Crystal & Symmetry & Method & Plasma frequency [eV] \\
\hline
ZrVZn$_2$Ga$_9$Pt & Cm, No. 8 & ML-r2SCAN & 3.31 \\
Sn$_3$Sb$_{15}$Te$_{32}$ & Cm, No. 8 & ML-r2SCAN+rVV10 & 1.27 \\
Hf3Sc12Pt & R-3m & ML-r2SCAN & 1.70 \\
Ba3Mg & Immm & ML-r2SCAN & 2.04 \\
Ca2La2Mg4In7Pd & P4/mmm & ML-r2SCAN & 4.12 \\
Zr$_2$AlCo$_3$Si$_6$ & Immm, No. 71 & ML-r2SCAN & 2.75 \\
Ti6TaIr5 & Cmmm & ML-r2SCAN & 3.95 \\
Fe$_5$Ni$_4$Cu & P4/mmm, No. 123 & ML-r2SCAN & 6.58 \\
LaHg$_3$Au$_6$ & P2$_1$/m, No. 11 & ML-r2SCAN+rVV10 & 4.09 \\
Y$_2$TiGe$_2$ & P$\bar{3}$m1, No. 164 & ML-r2SCAN & 1.75 \\
MgNi$_7$Sb$_2$ & C2, No. 5 & ML-r2SCAN & 3.31 \\
Gd$_3$NbFe$_2$ & Cmmm, No. 65 & ML-r2SCAN & 2.62 \\
Y$_2$Mg$_2$Ni$_5$P$_4$Pd$_5$ & P$\bar{3}$1m, No. 162 & ML-r2SCAN+rVV10 & 3.54 \\
BaSrMg$_2$ & P4/mmm, No. 123 & ML-r2SCAN & 3.77 \\
Ga$_4$PdS & P2$_1$, No. 4 & ML-r2SCAN & 3.26 \\
La$_6$Sn$_2$C & Fm$\bar{3}$m, No. 225 & ML-r2SCAN & 2.92 \\
Ag$_6$Hg$_3$In$_2$ & P$\bar{3}$, No. 147 & ML-r2SCAN & 6.12 \\
Sr$_5$Al$_9$Zn$_6$Co$_2$Au$_2$ & C222, No. 21 & ML-r2SCAN & 3.07 \\
Zr$_2$Sc$_4$ZnSe$_{10}$ & P$\bar{4}$m2, No. 115 & ML-r2SCAN & 2.23 \\
NdGa & Pm$\bar{3}$m, No. 221 & ML-r2SCAN & 3.81 \\
MgIrSi$_2$ & Cmcm, No. 63 & ML-r2SCAN & 4.64 \\
V$_6$FeIn & Amm2, No. 38 & ML-r2SCAN & 2.48 \\
SrMgAg$_2$In$_2$ & P$\bar{3}$m1, No. 164 & ML-r2SCAN & 5.43 \\
SrAg3P2 & C2/m & ML-r2SCAN & 2.17 \\
NbNi$_4$Pt$_3$ & Immm, No. 71 & ML-r2SCAN & 3.42 \\
Th2Co17 & R-3m & ML-r2SCAN & 3.00 \\
Y$_3$Pt$_4$In$_4$ & Immm, No. 71 & ML-r2SCAN & 3.79 \\
Fr$_2$Rb$_{15}$Ca$_3$Pa$_{10}$S$_{30}$ & I4mm, No. 107 & ML-r2SCAN+rVV10 & 0.27 \\
Sc$_2$Fe$_2$Si$_2$C & Cmc2$_1$, No. 36 & ML-r2SCAN & 1.81 \\
Ni$_2$Pt$_6$B & Fm$\bar{3}$m, No. 225 & ML-r2SCAN & 4.35 \\
CrMnIr$_2$ & P4$_2$/mmc, No. 131 & ML-r2SCAN & 4.41 \\
LuAlSi$_2$ & P$\bar{3}$m1, No. 164 & ML-r2SCAN & 4.22 \\